Machine-learning estimates, not calculations

Within estimated HSE06, a complex of substitutional Be on the Ge site and Al at a site normally held by Ge at nearest-neighbour separation in Ge-I is found to have a binding energy of the pair in charge state -3 of -0.87 eV.

Within estimated r2SCAN meta-GGA, interstitial vanadium diffusion in wurtzite beryllium oxide (charge state +5) is found to have a migration barrier of 2.53 eV.

Mo on Ti's site next to Zn on Ti's site in anatase TiO2 was studied in surrogate HSE06, where its reaction energy gain for Mo_Ti(0) + Zn_Ti(-2) → Mo_Ti–Zn_Ti(-2) equals 0.07 eV.

A complex of substitutional Li on the Ga site and the Li-on-Ga substitution at nearest-neighbour separation in zinc-blende GaAs was studied in ML-estimated HSE06, where its binding energy (positive if they attract) (Li_Ga(-2) + Li_Ga(-2) → Li_Ga–Li_Ga(-4)) equals -1.3 eV.

Within ML-estimated r2SCAN, diffusing In interstitials [+1] in litharge-type SnO is found to have a kinetic barrier to long-range diffusion of 0.71 eV.

Within ML-estimated HSE06, the 1NN complex of one Fe atom in place of a host Hf atom with Sc on the Hf sublattice in monoclinic HfO2 [P21/c] (remark: shallow levels aren't counted) is found to have a (-1/-2) level measured from the valence band maximum of 1.41 eV.

A nearest-neighbor pair of interstitial oxygen and an extra, interstitial copper atom in corundum (Al2O3) was studied in ML-predicted HSE06, where its binding energy of the pair in charge state +2 equals 0.39 eV.

Within ML-predicted HSE06, an interstitial N atom with a single Cu interstitial as its nearest neighbour in wurtzite GaN (remark: shallow levels aren't counted) is found to have a +3/+2 level relative to the VBM of 0.03 eV.

A single Nb atom replacing B as a nearest neighbour of the As_N substitutional defect in cubic BN was studied in ML-estimated HSE06, where its binding energy (positive if they attract) (Fermi level at mid-gap) equals 0.47 eV.

Within surrogate HSE06, the first-neighbour pair formed by La substituting for Ga and a single Nb atom replacing Ga in β-Ga2O3 is found to have a binding energy (positive if they attract) (between neutral defects) of 0.15 eV.

Within estimated HSE06, the Ag_Si-Cl_i pair in silicon (remark: shallow levels aren't counted) is found to have a distance of the 0/-1 level below the conduction band of 0.24 eV.

The Nb_Ga-W_Ga complex in zinc-blende GaP [F-43m] was studied in ML-HSE06, where its binding energy (Fermi level at the valence band's top) equals -1.11 eV.

Within estimated HSE06, C on the N site paired with Sn substituting for Si in β-Si3N4 is found to have a binding energy evaluated at mid-gap of 0.16 eV.

Within ML-estimated HSE06, the Be_Si substitutional defect adjacent to Cl at an interstitial site in 3C-SiC is found to have a binding energy for Be_Si(-2) + Cl_i(+1) → Be_Si–Cl_i(-1) of 2.67 eV.

Be on Si's site next to N on O's site in α-quartz SiO2 was studied in ML-HSE06 (remark: shallow levels aren't counted), where its +1/0 ionization level above the VBM equals 2.08 eV.

A vacant gallium site beside manganese substituting for zinc in InGaZnO4 [P2/m] (an ordered alloy) was studied in ML-HSE06, where its binding energy (positive if they attract) (between neutral defects) equals 0.67 eV.

A complex of Mg at a Zr site and a Na_i interstitial in monoclinic ZrO2 [P21/c] was studied in ML-predicted HSE06, where its complex binding energy, Mg_Zr(0) + Na_i(+1) → Mg_Zr–Na_i(+1) equals 0.53 eV.

Na on Y's site next to W on Y's site in cubic Y2O3 [Ia-3] was studied in ML-predicted HSE06, where its binding energy (positive if they attract) (Fermi level at the conduction band's bottom) equals -0.64 eV.

The Mn-on-Ge substitution paired with Nb occupying one Ge site at nearest-neighbour distance in quartz-type GeO2 was studied in ML-HSE06, where its binding energy with pair and constituents neutral equals 1.93 eV.

Interstitial Mn [+3] in rhombohedral LaAlO3 was studied in ML-estimated r2SCAN, where its diffusion barrier equals 1.76 eV.

H(i) with charge -1 in MoS2 [P63/mmc] (bulk 2H) was studied in estimated r2SCAN, where its migration barrier equals 0.75 eV.

The P-on-La substitution with the Se-on-O substitution as its nearest neighbour in hexagonal La2O3 was studied in ML-estimated HSE06, where its complex binding energy for total charge +8 equals 0.29 eV.

Within ML-estimated HSE06, a Li atom occupying a Sr site next to a vacant Sr site in tetragonal SrTiO3 [I4/mcm] is found to have a charge-conserving binding energy for Li_Sr(-1) + v_Sr(0) → Li_Sr–v_Sr(-1) of 0.22 eV.

A complex of carbon substituting for oxygen and tungsten substituting for tin in rutile SnO2 was studied in ML-estimated HSE06, where its complex binding energy, C_O(-1) + W_Sn(+2) → C_O–W_Sn(+1) equals 1.96 eV.

The first-neighbour pair formed by one H atom in an interstitial position and a single Li interstitial in cubic BAs [F-43m] was studied in ML-estimated HSE06, where its binding energy (positive if they attract) (H_i(-1) + Li_i(+1) → H_i–Li_i(0)) equals 1.19 eV.

Within ML-predicted HSE06, Sn on Zn's site next to interstitial Cr in wurtzite ZnO is found to have an equilibrium binding energy at the conduction band's bottom of 0.65 eV.

C on Se's site next to interstitial F in zinc-blende ZnSe [F-43m] was studied in ML-predicted HSE06, where its pair binding energy for a Fermi level at the valence band's top equals 1.69 eV.

Within ML-estimated r2SCAN, Zn substituting Nb and migrating via a Nb vacancy in Nb (bcc) is found to have a diffusion barrier of 0.97 eV.

F_Cu with a neighbouring V_Cu in Cu (fcc) was studied in ML-r2SCAN, where its migration enthalpy equals 0.75 eV.

Within ML-HSE06, an interstitial Mn atom as a nearest neighbour of one Cl atom in an interstitial position in C [Fd-3m] is found to have a Fermi-level-dependent binding energy at the valence band's top of -0.67 eV.

Ti on Hf's site next to interstitial N in HfSiO4 [I41/amd] was studied in ML-HSE06, where its pair binding energy for a Fermi level at the conduction band's bottom equals -1.09 eV.

The Cd_Ga-Cu_i complex in zinc-blende GaSb was studied in ML-predicted HSE06, where its Fermi-level-dependent binding energy at the valence band's top equals 0.36 eV.